formula	symmetry	case	method	remark	result
ReTeSe	#216	-	ML-r2SCAN shifted to the HSE06 gap+SOC	-	direct optical absorption onset E$_{onset}$ at 1 μm⁻¹ 1.05 eV
CuZnAuS$_2$	#160	-	ML-DFT-r2SCAN	-	cohesive energy 3.32 eV per atom
Cd$_{12}$Co$_3$Te$_5$S$_{10}$	#2	Li$_{Cd}$, Δμ at the growth limit of lowest defect ΔH$_f$	ML-r2SCAN with HSE06 band edges	further charges may be stable	formation energy (charge 0, Fermi level at VBM) 0.83 eV
TlScP$_2$Se$_2$S$_5$	#10	-	ML-r2SCAN+SOC	-	magnitude of the valence-band spin splitting 0.00 meV